Machine-learning estimates, not calculations

Formula; Space group; System; Theory; Remark; Result
baddeleyite-type hafnium oxide; -; substitutional Lu on the Hf site next to Ni at an interstitial site (Lu_Hf–Ni_i); ML-HSE06; shallow levels aren't counted; transition level above valence band (-1/-2) 5.51 eV
monoclinic gallium oxide; -; substitutional Y on the Ga site next to a native Ga interstitial (Y_Ga–Ga_i); ML-estimated HSE06; -; binding energy (positive if they attract) (between neutral defects) 0.23 eV
4H-silicon carbide; -; substitutional W on the C site next to Mn at an interstitial site (W_C–Mn_i); surrogate HSE06; -; binding energy (positive if they attract) (W_C(+1) + Mn_i(0) → W_C–Mn_i(+1)) 1.13 eV
corundum alumina; R-3c, rhombohedral; Si_i diffusion, q = -2; ML-predicted HSE06; -; migration barrier 1.99 eV